Compound; Symmetry; Method; Remark; Result
CoSi₂ (110)/1L Bi₂Se₃ contact; -; ML-r2SCAN+rVV10; -; unrelaxed interfacial cleavage energy 1.5 J m⁻²
Cs₃TbH₁₁Ir; I4̄2m, #121; ML-DFT-r2SCAN; 4f levels left out; predicted bandgap 2.4 eV
GaEuTeO₆; P312, #149; ML-r2SCAN+D4; -; E_f -2.1 eV per atom
NiMg₃Co₄; P4/mmm, #123; ML-DFT-r2SCAN; -; ω_p 5.0 eV